Estimated by a model fitted to DFT

| formula | symmetry | system | functional | remark | result |
|---|---|---|---|---|---|
| monoclinic HfO2 | P21/c | Al on Hf's site next to Mo on Hf's site | estimated hybrid DFT (HSE06) | shallow levels aren't counted | (-/2-) thermodynamic transition level above the valence band edge 4.75 eV |
| diamond cubic elemental silicon | - | complex formed by Na in an interstitial position and vanadium in an interstitial position | surrogate hybrid DFT (HSE06) | - | complex binding energy (positive = bound) for Naᵢ (q = +1) + vanadiumᵢ (q = 0) ⇌ (Naᵢ–vanadiumᵢ) (q = +1) 0.34 eV |
| 4H-carborundum | P6₃mc, No. 186 | (Al_{C}–Re_{Si}) defect complex | surrogate hybrid DFT (HSE06) | shallow levels aren't counted | (2+/+) thermodynamic transition level above the valence band edge 0.95 eV |
| monoclinic zirconium(IV) oxide | - | (Y_{Zr}–Vac_{Zr}) defect complex | ML-hybrid DFT (HSE06) | - | complex binding energy (positive = bound) for Y_{Zr} (q = -1) + Vac_{Zr} (q = -4) ⇌ (Y_{Zr}–Vac_{Zr}) (q = -5) -0.5 eV |